Machine-learning estimates, not calculations

| formula | method | interfacial work of separation [J m⁻²] |
|---|---|---|
| Mo<sub>2</sub>GaC(0001)/HfIr<sub>3</sub>(111) junction | surrogate r²SCAN+rVV10 | 5.65 |